Surrogate-model predictions

1. I4/mmm In(110) on C2/m Pt3Si(11-1): ML-estimated r2SCAN+rVV10 W_sep 2.46 J/m2